compound  theory  remark  barrier height for electrons going from the first layer to the second layer [eV]
PbTiO3/NaNbO3 on K0.5Ag0.5NbO3(001)  an ML model of a dielectric-dependent hybrid with spin–orbit coupling  this method failed a lab check  -0.2
β-AlIn0.25Ga0.75O3/β-Al1.25In0.25Ga0.5O3 heterojunction on β-Ga2O3(010)  an ML model of a dielectric-dependent hybrid with spin–orbit coupling  this method failed a lab check  0.1
SrSn0.25Ti0.75O3/AgNbO3 heterojunction on BaTiSe3(001)  an ML model of a dielectric-dependent hybrid with spin–orbit coupling  this method failed a lab check  -0.7
BiInO3/PbHfO3 heterojunction on AgNbO3(001)  an ML model of a dielectric-dependent hybrid with spin–orbit coupling  this method failed a lab check  -0.3
PbTiO3/AgTa0.5Nb0.5O3 heterojunction on BiAl0.25Sc0.75O3(001)  an ML model of a dielectric-dependent hybrid with spin–orbit coupling  this method failed a lab check  -0.1
β-Al0.5In0.25Ga1.25O3/β-AlIn0.25Ga0.75O3 on β-Ga2O3(001)  an ML model of a dielectric-dependent hybrid with spin–orbit coupling  this method failed a lab check  0.3
β-(In0.125Ga0.875)2O3/β-Al1.25In0.5Ga0.25O3 heterojunction on β-Ga2O3(−201)  an ML model of a dielectric-dependent hybrid with spin–orbit coupling  this method failed a lab check  0.7
β-Al0.25In0.5Ga1.25O3/β-Al0.75Ga1.25O3 on β-Al1.5In0.25Ga0.25O3(010)  an ML model of a dielectric-dependent hybrid with spin–orbit coupling  this method failed a lab check  1.2
NaNbO3/LaAlO3 on BaTiO3(001)  an ML model of a dielectric-dependent hybrid with spin–orbit coupling  this method failed a lab check  2.0
SrZr0.25Sn0.75O3/LaAl0.5Ga0.5O3 on BaHf0.75Ti0.25O3(001)  an ML model of a dielectric-dependent hybrid with spin–orbit coupling  this method failed a lab check  0.6
BaTiO3/LaScO3 on PrScO3(001)  an ML model of a dielectric-dependent hybrid with spin–orbit coupling  this method failed a lab check  2.7
β-Al0.25Ga1.75O3/β-Al1.25In0.25Ga0.5O3 on β-Al0.25Ga1.75O3(001)  an ML model of a dielectric-dependent hybrid with spin–orbit coupling  this method failed a lab check  0.5
K0.5Ag0.5Ta0.5Nb0.5O3/KTa0.5Sb0.5O3 heterojunction on La0.5Y0.5Sc0.5Lu0.5O3(001)  an ML model of a dielectric-dependent hybrid with spin–orbit coupling  this method failed a lab check  1.0
Ba0.5Sr0.5ZrO3/BiScO3 heterojunction on LaScO3(001)  an ML model of a dielectric-dependent hybrid with spin–orbit coupling  this method failed a lab check  -0.8
β-Al0.75In0.25GaO3/β-Al0.75In0.5Ga0.75O3 on β-Ga2O3(−201)  an ML model of a dielectric-dependent hybrid with spin–orbit coupling  this method failed a lab check  -0.3
AgTa0.75Nb0.25O3/Ba0.5Sr0.5Zr0.25Hf0.75O3 heterojunction on BaSn0.5Ge0.5O3(001)  an ML model of a dielectric-dependent hybrid with spin–orbit coupling  this method failed a lab check  2.0